Estimates, from a fitted model

ML-estimated fundamental gap [electron-volts]
InAs0.99P0.01 0.39
InP0.07Sb0.93 0.19
Fm-3m CaFe2OsO6 0.56
In₁₈.₃₂Bi₇.₆₈S₃₈ 1.5
In₃YS₆ 1.3
Ag₂CrZr₆Ba₉S₂₅ 1.4
Mo₄Nb₄Na₂O₁₉ 1.6
Bi₀.₉₉Sb₀.₀₁BrO 2.7
Ag₂MnAl₀.₉₇Ga₀.₀₃F₇ 4.6
Ta6VAs3O25 3.6
Cu₂TiK₂Se₄ 1.7
SmGa3C15N9F15 5.0
NaAsN₂ 3.9
Tl₂MgS₄ 1.7
Sr3Li3GeH13 3.3
CuHoBaS₃ 2.4